Machine-learning estimates, not calculations

1. monoclinic HfO2, Ca on the Hf sublattice as a nearest neighbour of Li at a site normally held by Hf: ML-estimated HSE06 (remark: shallow levels aren't counted) 0/-1 level, VBM-referenced 1.04 eV
2. 4H-SiC, Ge on Si's site next to Pd on C's site: estimated HSE06 association energy for Ge_Si(0) + Pd_C(-2) → Ge_Si–Pd_C(-2) 0.08 eV
3. Hf0.5Zr0.5O2 in hafnia's polar orthorhombic form, with Hf and Zr in alternate (001) planes, nearest-neighbour configuration of one S atom in place of a host O atom and an empty O lattice site: ML-estimated HSE06 energy lowering upon pairing, S_O(+6) + v_O(+2) → S_O–v_O(+8) -0.81 eV
4. silicon, W on the Si site next to interstitial Cu: ML-predicted HSE06 (remark: shallow levels aren't counted) transition level above valence band (+1/0) 0.87 eV
5. α-Al2O3, O on Al's site next to Te on O's site: ML-estimated HSE06 (remark: shallow levels aren't counted) +5/+3 ionization level above the VBM 0.3 eV
6. beta-Si3N4 (P63/m), nearest-neighbor pair of an iron atom at an interstitial site and germanium on the silicon site: ML-predicted HSE06 binding energy of the -2 complex 0.79 eV
7. zinc-blende GaP, gallium interstitial beside a vacant phosphorus site: surrogate HSE06 (remark: shallow levels aren't counted) ε(-1/-2) − E_V 1.87 eV
8. LiTaO3, W(i) in charge state 0, rhombohedral: estimated HSE06 migration barrier 1.58 eV
9. m-ZrO2, nearest-neighbour pair of the B_Zr substitutional defect and Al substituting for Zr: estimated HSE06 (remark: shallow levels aren't counted) transition level above valence band (+2/+1) 0.66 eV
10. wurtzite GaN, Ge on Ga's site next to P on Ga's site: ML-predicted HSE06 binding energy (positive if they attract) (between neutral defects) 0.27 eV
11. rhombohedral YOF, interstitial S in charge state +2: estimated HSE06 migration barrier 1.44 eV
12. α-quartz SiO2, nearest-neighbour pair of Sn at a site normally held by Si and the O vacancy: ML-estimated HSE06 (remark: shallow levels aren't counted) ε(0/-1) referenced to the valence band edge 6.23 eV
13. C (Fd-3m), Au_C-C_i pair: surrogate HSE06 (remark: shallow levels aren't counted) (-2/-3) level measured from the valence band maximum 5.01 eV
14. β-Ga2O3, complex of Mg on the Ga site and a Ni atom at an interstitial site: ML-predicted HSE06 (remark: shallow levels aren't counted) transition level above valence band (+2/+1) 0.12 eV
15. wurtzite AlN (P63mc), Ba_Al-W_Al complex: ML-HSE06 (remark: shallow levels aren't counted) thermodynamic +1/0 level above the valence band 3 eV
16. SiGe, ordered as zinc blende (the real alloy is random), O_Si-Cu_i complex: ML-predicted HSE06 (remark: shallow levels aren't counted) ε(+1/0) measured down from the conduction band edge 0.49 eV
17. MgO (Fm-3m), Al on Mg's site next to P on Mg's site: ML-estimated HSE06 (remark: shallow levels aren't counted) transition level above valence band (-2/-3) 6.34 eV
18. Cu2O (Pn-3m), nearest-neighbor pair of Mg on the Cu site and Cd at a Cu site: ML-HSE06 binding energy when E_F lies at mid-gap -0.16 eV
19. orthorhombic Si2N2O, one Hf atom in place of a host Si atom directly beside Ga at a site normally held by N: surrogate HSE06 (remark: shallow levels aren't counted) ε(-1/-2) − E_V 4.92 eV
20. bulk hexagonal BN, substitutional W on the B sublattice next to a C interstitial: estimated HSE06 binding energy of the pair in charge state +3 0.43 eV
21. anatase TiO2, complex of Zn replacing a Ti atom and a V_O vacancy: ML-predicted HSE06 binding energy for Zn_Ti(0) + v_O(+2) → Zn_Ti–v_O(+2) 0.56 eV